compound & symmetry & functional & remark & result \\
\hline
Hf₄HgCo₅ & P4/mmm, No. 123 & ML-DFT (r2SCAN) & - & shear elastic modulus 77 GPa \\
(11-20)-oriented CsPt₄Si₄ surface & R3m, No. 160 & ML-DFT (r2SCAN) & - & work function Φ 3.7 eV \\
amorphous Co41Bi20Na20Al19 oxide & - & ML-r²SCAN with HSE06's shift & a learned potential made the glass; this method failed a lab check & estimated optical band gap (Tauc) 3.7 eV \\
amorphous Si38Hf35Al27 oxide & - & ML-r²SCAN+rVV10 & a learned potential made the glass & formation energy -3.3 eV per atom \\